The (10-14) surface of Ba2AsCl [R-3m] (from the bulk band edges) was studied in ML-r2SCAN+rVV10, where its ionization energy equals 3.37 eV. Within ML-HSE, the (111) facet of monoclinic Ge₂NF₅ [P2₁/c] (from the bulk band edges) is found to have an ionization energy of 10.19 eV. Within ML-HSE, the (100) facet of monoclinic TiBaO₃ [P2₁/m] (from the bulk band edges) is found to have an ionization energy of 5.91 eV. Within ML-r²SCAN, the (110) facet of tetragonal HgGeN₂ [I4̄2d] (from the bulk band edges) is found to have an ionization energy of 5.79 eV. The (120) surface of MgW3S4 [P-1] (from the bulk band edges) was studied in ML-HSE, where its ionization energy equals 5.12 eV. Within ML-r²SCAN, the (100) facet of tetragonal LuSeF [P4/nmm] (from the bulk band edges) is found to have an ionization energy of 5.43 eV. Within ML-r²SCAN, the (121) facet of tetragonal Ga₂CaTe₄ [I4̄] (from the bulk band edges) is found to have an ionization energy of 5.69 eV. The (102̄) facet of triclinic AlIn₂AsP₂ [P1] (from the bulk band edges) was studied in ML-r2SCAN+rVV10, where its ionization energy equals 5.42 eV. Within ML-r²SCAN, the (100) facet of monoclinic MgBa₂O₃ [C2/c] (from the bulk band edges) is found to have an ionization energy of 3.64 eV. Within ML-HSE, the (055̄4) facet of rhombohedral GdSr₃AsO₆ [R3̄c] (from the bulk band edges) is found to have an ionization energy of 4.00 eV. The (131) facet of monoclinic Bi₂AsSe₂ [C2/m] (from the bulk band edges) was studied in ML-HSE, where its ionization energy equals 4.96 eV. Within ML-r²SCAN, the (102) facet of tetragonal Ra₄P₂S [I4̄2d] (from the bulk band edges) is found to have an ionization energy of 3.00 eV. The (120) surface of BaPrCuO3 [Cmcm] (from the bulk band edges) was studied in ML-HSE (remark: 4f levels left out), where its ionization energy equals 4.54 eV. Within ML-HSE, the (010) facet of orthorhombic FeZnF₄ [Cmmm] (from the bulk band edges) is found to have an ionization energy of 6.22 eV. The (0001) facet of trigonal Zn₂BaP₂ [P3̄m1] (from the bulk band edges) was studied in ML-HSE, where its ionization energy equals 4.80 eV. The (321̄) facet of monoclinic OsCl₄ [P2/c] (from the bulk band edges) was studied in ML-r2SCAN+rVV10, where its ionization energy equals 6.63 eV.